Estimated by a model fitted to DFT

Fm-3m Co(110) on P63/m Nb3S4(10-10) by surrogate r²SCAN+rVV10 → interface separation energy 2.13 J m⁻²
bcc Mo(111) grown on bcc V(110) by surrogate r²SCAN+rVV10 → interface separation energy 4.91 J m⁻²
rock-salt NaH(100) grown on trirutile Bi2MgO6(110) by surrogate r²SCAN+rVV10 → interface separation energy 3.48 J m⁻²
B2 ErMg(111) grown on hexagonal SrPd5(11-21) by surrogate r²SCAN+rVV10 → interface separation energy 3.62 J m⁻²
cubic ScAl3(111) grown on L12 ScRh3(111) by surrogate r²SCAN+rVV10 → interface separation energy 4.48 J m⁻²
Sc-terminated ScB2(0001) (aluminium diboride type)–Zr(0001) interface by surrogate r²SCAN+rVV10 (remark: this method has passed no lab check, and failed one on pairs that react) → work of interfacial separation per unit area 3.08 J m⁻²
Pm-3m CuAu3(111) on Fm-3m Rh(110) by surrogate r²SCAN+rVV10 → interface separation energy 3.37 J m⁻²
VSi2(0001) (C40 type)–Cu3Au(111) interface by surrogate r²SCAN+rVV10 (remark: this method has passed no lab check, and failed one on pairs that react) → work of interfacial separation per unit area 3.13 J m⁻²
Ti-terminated Ti2SnC(0001) (211 MAX type)–Ag(111) interface by surrogate r²SCAN+rVV10 (remark: this method has passed no lab check, and failed one on pairs that react) → work of interfacial separation per unit area 3.26 J m⁻²
S-terminated Ti2SC(0001) (211 MAX type)–Ca(111) interface by surrogate r²SCAN+rVV10 (remark: this method has passed no lab check, and failed one on pairs that react) → work of interfacial separation per unit area 2.78 J m⁻²
tetragonal SrTiN2(001) grown on cubic BaSnO3(100) by surrogate r²SCAN+rVV10 → interface separation energy 1.47 J m⁻²
orthorhombic NbB(010) grown on orthorhombic SrCO3(101) by surrogate r²SCAN+rVV10 (remark: this method failed a lab check: work of separation) → interface separation energy 0.89 J m⁻²
tetragonal Sn(101) grown on cubic TbHg(110) by surrogate r²SCAN+rVV10 → interface separation energy 1.72 J m⁻²
fluorite-type NiSi2(111) grown on ε-GaSe(0001) by surrogate r²SCAN+rVV10 (remark: this method failed a lab check: work of separation) → interface separation energy 0.34 J m⁻²
Pnma IrSi(010) on Pm-3m NdCd(111) by surrogate r²SCAN+rVV10 → interface separation energy 3.13 J m⁻²
rhombohedral NaInS2(10-14) grown on orthorhombic SrCaSi(001) by surrogate r²SCAN+rVV10 → interface separation energy 1.11 J m⁻²
Cmcm La3TaO7(001) on P-4m2 Si3Ge(112) [diamond structure (110)] by surrogate r²SCAN+rVV10 → interface separation energy 1.83 J m⁻²
CuPd(110) on V2C(110) (ζ-Fe2N structure) by surrogate r²SCAN+rVV10 (remark: this method has passed no lab check, and failed one on pairs that react) → work of interfacial separation per unit area 3.93 J m⁻²
hexagonal CdS(10-10) grown on tetragonal Rb2HgO2(001) by surrogate r²SCAN+rVV10 → interface separation energy 0.28 J m⁻²
cubic ZnGa2O4(111) grown on trigonal La2O2S(0001) by surrogate r²SCAN+rVV10 → interface separation energy 1.63 J m⁻²
monoclinic InGa3N4(010) [wurtzite (11-20)] grown on tetragonal BiOBr(001) by surrogate r²SCAN+rVV10 → interface separation energy 0.56 J m⁻²
rhombohedral Ni3Se2(10-11) grown on bcc Cs(110) by surrogate r²SCAN+rVV10 → interface separation energy 0.9 J m⁻²
rutile IrO2(110) grown on cubic NbC(100) by surrogate r²SCAN+rVV10 → interface separation energy 2.55 J m⁻²
BiOCl(001) (matlockite type)–Rh(111) interface by surrogate r²SCAN+rVV10 (remark: this method failed a lab check: a work of adhesion's change between two substrates) → work of interfacial separation per unit area 0.58 J m⁻²
rock-salt ThSe(100) grown on orthorhombic HfSi(110) by surrogate r²SCAN+rVV10 → interface separation energy 1.65 J m⁻²
I4/mcm Ta2Si(112) on Pm-3m LaCd(111) by surrogate r²SCAN+rVV10 → interface separation energy 2.69 J m⁻²
Na(110) on Sc-ended ScB2(0001) (aluminium diboride structure) by surrogate r²SCAN+rVV10 (remark: this method has passed no lab check, and failed one on pairs that react) → work of interfacial separation per unit area 1.09 J m⁻²
rhombohedral ScAlCO(10-11) grown on cubic ZnSe(110) by surrogate r²SCAN+rVV10 → interface separation energy 0.95 J m⁻²
R-3m CuAlO2(01-12) on Fd-3m CoCr2O4(110) by surrogate r²SCAN+rVV10 → interface separation energy 1.34 J m⁻²
P6/mmm ZrB2(0001) on I4/mmm TiGa3(112) by surrogate r²SCAN+rVV10 → interface separation energy 3.85 J m⁻²
Fm-3m Fe3Si(100) on R3m NiS(10-11) by surrogate r²SCAN+rVV10 → interface separation energy 3.45 J m⁻²
Fm-3m PtIn2(110) on P63/mmc BN(0001) by surrogate r²SCAN+rVV10 (remark: this method failed a lab check: work of separation) → interface separation energy 0.34 J m⁻²